Rough figures, taken from calculations and perturbed at random

[approximate hybrid DFT (HSE06)] 4H-SiC [P63mc], B on Si's site next to Mg on Si's site (remark: B_Si–Mg_Si can rearrange into a lower defect): association energy (positive if bound) for B_Si⁰ + Mg_Si⁺¹ → (B_Si–Mg_Si)⁺¹ = 0.83 eV